Estimates, from a fitted model

# ML-estimated formation enthalpy [eV/at.]; ML-estimated characteristic Debye temperature [kelvins]; ML-estimated mean atomic volume [Å³]
PrZn2 = -0.39, 225, 22
Na2TiO3 = -2.68, 469, 13.0
FAl = -2.57, 495, 12.7
CoAg2TiO4 = -1.64, 312, 12.5
H6O7SeZn = -1.11, 346, 9.7
NaBrF4 = -1.63, 220, 15.2
AgTbO2 = -2.49, 267, 16.7
BiCr0.9V0.1O3 = -1.84, 375, 12.1
Na3Ni2 (space group P42/mnm) = 0.15, 226, 24
K2TiI6 = -1.22, 114, 40
La3NiH3SeO7 = -2.41, 335, 13.2
Au0.596Pd0.268Mg0.132Sn1.004 = -0.32, 188, 21
AgGe = 0.09, 234, 18.5
Ta2Fe2InN3O17 = -1.51, 330, 13.7
LiNi (space group I41/a) = -0.05, 385, 11.9
Fe4Co2O9 = -1.59, 555, 10.1